Estimates, from a fitted model

As a reference point, LiNbSe2 has an ML-estimated atomic volume Ω of 17.5 Å³ per atom.
As a reference point, InClO has an ML-estimated formation enthalpy of -1.69 eV/atom.
As a reference point, BaGa3AgS6 has an ML-estimated atomic volume Ω of 22 Å³ per atom.
As a reference point, NH4Fe(SO4)2 has an ML-estimated formation enthalpy of -1.25 eV/atom.